Predictions of a model fitted to DFT for materials that may not exist

We ran ML-r²SCAN+rVV10 with HSE06 band edges on cubic LaB₆(111) on a trigonal SrMg₂N₂(101̄1) substrate, coincidence cell 2 (remark: this method failed a lab check) and found that its electron barrier is 1.66 eV. We ran ML-r²SCAN+rVV10 with HSE06 band edges on tetragonal NbGa₃(112) on a monoclinic Ta₂O₅(110) substrate (remark: this method failed a lab check) and found that its electron barrier is 1.34 eV. When W(110) (Im3̄m) on a cubic Gd₂O₃(110) substrate is calculated with ML-r²SCAN+rVV10 with HSE06 band edges (remark: this method failed a lab check; 4f levels left out), the electron barrier is 1.44 eV. When rhombohedral Ni₃S₂(101̄1) on a trigonal BaMg₂P₂(0001) substrate is calculated with ML-r²SCAN+rVV10 with HSE06 band edges (remark: this method failed a lab check), the electron barrier is 0.85 eV. We ran ML-r²SCAN+rVV10 with HSE06 band edges on trigonal TiSe₂(0001) on a hexagonal BeO(0001)A substrate (remark: this method failed a lab check) and found that its electron barrier is 5.58 eV. We ran ML-r²SCAN+rVV10 with HSE06 band edges on I4/mmm ZrAl3(001) on Ama2 Sr2SnS4(010) (remark: this method failed a lab check) and found that its electron barrier is 0.97 eV. We ran ML-r²SCAN+rVV10 with HSE06 band edges on cubic Ta(110) on a rhombohedral RbTmS₂(0001) substrate (remark: this method failed a lab check; 4f levels left out) and found that its electron barrier is 3.00 eV. When hexagonal Ru(101̄0) on a tetragonal Cu₂HgGeS₄(001) substrate is calculated with ML-r²SCAN+rVV10 with HSE06 band edges (remark: this method failed a lab check), the electron barrier is 0.45 eV.